ML estimates:

ML-r2SCAN+rVV10 with HSE06 band edges run on AgMg(110) on LaOCl(001) (matlockite structure) finished: electron barrier height = 1.3 eV
ML-r2SCAN+rVV10 with HSE06 band edges run on W(110)–Ga2O3(01−12) (corundum structure) interface finished: electron barrier height = 0.9 eV
ML-r2SCAN+rVV10 with HSE06 band edges run on Rh(001)–Al2O3(0001) (corundum structure) interface finished: electron barrier height = 5.4 eV
ML-r2SCAN+rVV10 with HSE06 band edges run on Bi(0001) on BaF2(111) (fluorite structure) finished: electron barrier height = 3.9 eV